Predictions of a model fitted to DFT:

When CaNi(SO₄)₂ in C2/m (temperature: 300 K) is calculated with ML-r2SCAN+U, the frequency below which heat is carried (90%) is 231 cm-1.
We ran ML-r²SCAN on Hf₃Co₈Al in P6₃/mmc and found that its log moment slope with log volume is 1.7.
When Rb₂NaAlO₃ in Cmme is calculated with ML-HSE, the reflectance below the gap is 0.061.
We ran ML-r2SCAN with spin–orbit coupling on Ca₂MgBe₃C₆O₁₈ in Pm and found that its conduction spin splitting is 0 meV.